film of hexagonal Hf$_5$Si$_3$ (0001) on orthorhombic InBr (010), lattice match 2
functional: ML-r2SCAN+rVV10
remark: this method failed a lab check
ideal work of separation (W$_{sep}$): 1.72 J/m^2

DyBi$_2$O$_4$Br (Cmm2)
functional: ML-r2SCAN
high-frequency dielectric constant: 5.29